Estimated by a model fitted to DFT

Calculations on tetragonal Cu2CdSnS4(001) on an orthorhombic Bi2SiO5(100) substrate with ML-estimated r2SCAN+rVV10 yield an ideal work of separation of 0.56 J/m². With ML-estimated r2SCAN+rVV10, we obtain for CuAu(101) deposited on Sc2O3(110) (remark: this method failed a lab check: a work of adhesion's change between two substrates) an ideal work of separation of 0.97 J/m². With ML-estimated r2SCAN+rVV10, we obtain for cubic RuAl(111) on a bcc Cr(100) substrate an ideal work of separation of 4.99 J/m². With ML-estimated r2SCAN+rVV10, we obtain for I4/mmm WSi2(001) on P63/mmc LiO(10-12) (remark: this method failed a lab check: work of separation) an ideal work of separation of 6.55 J/m². With ML-estimated r2SCAN+rVV10, we obtain for orthorhombic perovskite SrRuO3(100) on a B1 CdO(100) substrate (remark: this method failed a lab check: work of separation) an ideal work of separation of 1.2 J/m². Calculations on tetragonal W2B(211) on a hexagonal Zr5Al3C(10-10) substrate with ML-estimated r2SCAN+rVV10 yield an ideal work of separation of 4.21 J/m². With ML-estimated r2SCAN+rVV10, we obtain for P63/mmc La(0001) on Cmcm BaPd(010) an ideal work of separation of 1.07 J/m². With ML-estimated r2SCAN+rVV10, we obtain for orthorhombic BaCO3(101) on a rhombohedral CaCN2(01-12) substrate an ideal work of separation of 0.58 J/m². With ML-estimated r2SCAN+rVV10, we obtain for orthorhombic CaTi2O4(001) on an orthorhombic Nb2B3(111) substrate an ideal work of separation of 2.07 J/m². With ML-estimated r2SCAN+rVV10, we obtain for monoclinic ZrTe3(10-1) on a cubic GaAs(110) substrate (remark: this method failed a lab check: work of separation) an ideal work of separation of 0.71 J/m². With ML-estimated r2SCAN+rVV10, we obtain for orthorhombic SrZnO2(001) on an orthorhombic antiperovskite Ca3AsN(110) substrate an ideal work of separation of 1.06 J/m². Calculations on monoclinic Nb2Se(001) on an antifluorite Ir2P(111) substrate with ML-estimated r2SCAN+rVV10 yield an ideal work of separation of 2.1 J/m².